Machine-learning estimates for possibly hypothetical materials

| Formula | Functional | Specific interface energy γi [J/m^2] |
|---|---|---|
| TiRe on Si (001) | ML-r2SCAN | 0.38 |
| Y₅Si₃ on InAlAs₂ (001) | ML-r2SCAN | -0.94 |
| ScSi on H-terminated diamond (110) | ML-r2SCAN | 0.57 |
| Ca₂In on ZnTe (110) | ML-r2SCAN | -1.69 |
| ZrAs on AlN (0001̄) | ML-r2SCAN | 2.08 |
| MgEr on Si (110), with As segregated at the interface | ML-r2SCAN | -0.92 |
| VP on GaAs (001) | ML-r2SCAN | 1.55 |
| Ag₃Sb on SiGe (110) | ML-r2SCAN | 0.72 |
| RhTe on Ge (110) | ML-r2SCAN | 0.17 |
| CoP on ZnO (0001) | ML-r2SCAN | 1.37 |
| TaB on CdTe (001) | ML-r2SCAN | 2.02 |
| LaSn₃ on Cd₂SeTe (110) | ML-r2SCAN | -0.31 |
| Pd2B on InAs(001) | ML-r2SCAN | 0.54 |
| VGe2 on AlGaAs2(110) | ML-r2SCAN | 1.12 |
| LaOs₂ on Ga₂AsSb (001) | ML-r2SCAN | -1.11 |
| NbNi₃ on Si (110), with Pt segregated at the interface | ML-r2SCAN | -0.27 |
| ZrIr₃ on In₂AsP (001) | ML-r2SCAN | 0.46 |
| ZrAs on ZnO (0001) | ML-r2SCAN | -2.59 |
| V3Ir on O-terminated diamond(110) | ML-r2SCAN | -2.44 |
| Zr₅Si₃ on β-Ga₂O₃ (010) | ML-r2SCAN | -0.69 |
| Au on InGaP₂ (001) | ML-r2SCAN | 0.44 |
| BaGe₆ on GaP (001) | ML-r2SCAN | -0.05 |
| HfC on β-Ga₂O₃ (100) | ML-r2SCAN | -1.95 |
| Sc₂Pt on InGaAs₂ (001) | ML-r2SCAN | -0.59 |